Properties predicted by machine learning for possibly hypothetical materials (not first-principles results):

Calculations on Sr2MnBr6 (space group P21/c) with ML-r²SCAN+U+rVV10 yield a magnetic transition temperature (MFA) of 2.36 K.

Calculations on BaSr8Ca2 (space group C2/m) with ML-DFT (r2SCAN) yield a 33 component of the elastic stiffness tensor in Voigt notation of 21 GPa.

Calculations on CaScRhPd (space group F-43m) with ML-DFT (r2SCAN) yield an imaginary relative permittivity (2nk) at 633 nm of 9.7.

Calculations on La2Nb5Si5Pd2 (space group I4mm) with ML-DFT (r2SCAN) yield a σ_abs/V for a small spherical nanoparticle in water at λ = 700–1350 nm of 5.00 μm²/μm³.

Calculations on Mg2InPN4 (space group Pmn21) with ML-DFT (r2SCAN) yield a conduction-band density-of-states effective mass of 0.31 m_e.

Calculations on an O-on-Cl substitution in C3H4BN2Cl3 (space group P-1) with ML-hybrid DFT (HSE06) (remark: further charges may be stable) yield a transition level ε(+1/0) measured down from the CBM of 5.15 eV.

With ML-DFT (r2SCAN), we obtain for Y2Mg3AgAl4 (space group P-4m2) a universal anisotropy index A^U of 0.39.

Calculations on SrPd4BiSn2 (space group P4/mmm) with ML-DFT (r2SCAN) yield a predicted electronic band gap E_g with SOC included of 0.00 eV.